Properties predicted by machine learning for materials that may not exist (not calculations):

We ran ML-r²SCAN+rVV10 on Ca5As4Te (space group Immm) and found that its free-carrier plasma frequency is 2.3 eV. We ran ML-r2SCAN meta-GGA on Gd2(CN2)3 (space group C2/m) and found that its electronic dielectric constant is 4.4. We ran ML-r2SCAN meta-GGA on a (010)-oriented surface of RbScGe2P4 (space group Pc) and found that its IP is 4.0 eV. We ran ML-r2SCAN meta-GGA on crystalline MoTaN2 on top of a-ZrO2, interfacial oxygen 2 nm⁻² (remark: a learned potential made the glass; this method failed a lab check) and found that its effective work function (EWF) is 4.0 eV. When Ti3Pd (space group Fm-3m) is calculated with ML-r²SCAN+rVV10, the bulk elastic modulus is 139 GPa. When Ir (111) on top of ThH2-type Pt2Si (112) is calculated with ML-r²SCAN+rVV10 (remark: this method failed a lab check), the work of separation is 3.8 J/m^2. When ZnPt2CrO6 (space group P1) is calculated with ML-HSE06 hybrid DFT, the estimated bandgap energy is 1.3 eV. When the Bi (0001)–1L-α-In2Se3 (octahedral In down) interface is calculated with ML-r²SCAN+rVV10, the unrelaxed work of adhesion is 0.3 J/m^2. When Re dissolved in Al at 500 K is calculated with ML-r2SCAN meta-GGA, the free energy change per solute atom on segregation from the bulk to grain boundaries is -0.3 eV. We ran ML-r²SCAN+rVV10 on C24H20ClSO3 (space group P1) and found that its effective mass (holes) is 10 m_e. When the Ga0.5Al0.5As/GaP0.5As0.5 heterojunction, (001) orientation, at the in-plane lattice constant of InP is calculated with ML-HSE06 + SOC (remark: this method failed a lab check), the valence band offset Ev(first layer) − Ev(second layer) is -0.2 eV. We ran an ML model of a dielectric-dependent hybrid + SOC on the β-Ga1.5Al0.5O3/β-In0.5Al1.5O3 heterojunction, (−201) orientation, at the in-plane lattice constant of β-AlGaO3 (remark: this method failed a lab check) and found that its conduction band offset Ec(second layer) − Ec(first layer) is 0.6 eV. We ran ML-r2SCAN meta-GGA on a (201)-oriented surface of Zr3Ti2Si3SnO17 (space group Pbam) and found that its surface energy σ is 1.0 J/m^2. We ran ML-r²SCAN+rVV10 on BiAsSe (space group P4/nmm) and found that its free-carrier plasma frequency is 3.6 eV. When a-SiBH (atomic ratio Si:B:H = 37:43:20, density 2.081 g/cm³) is calculated with ML-r²SCAN+rVV10 (remark: a learned potential made the glass), the formation energy is 0.2 eV atom⁻¹. We ran ML-r²SCAN+rVV10 on a Pt (110)/Sr3P2O8 (01-12) junction (remark: this method failed a lab check) and found that its work of separation is 1.0 J/m^2.